Surrogate-model predictions

At the ML-r2SCAN level, the Ni_C–V_C complex in charge state -2 in SiC (P63mc) (4H) shows a migration barrier of 3.73 eV. At the ML-HSE06 level, a complex of Re occupying one Hf site and W substituting for Hf at nearest-neighbour separation in monoclinic HfO2 (P21/c) shows a pair binding energy at total charge +4 of -0.66 eV.